A fitted model's guesses for materials that may not exist (not calculations):

Task: estimate the ML-r²SCAN result for K$_{2}$LiLuH$_{6}$ (space group R$\bar{3}$m) (T = 300 K).
Answer: heat capacity at constant volume (C$_{v}$) 1.7 MJ/(m³ K)

Q: What does ML-r²SCAN+rVV10 give for SeF$_{2}$ (space group C2/c) (T = 300 K)?
A: The percentage contribution of four-phonon processes to the scattering of heat-carrying phonons is 25.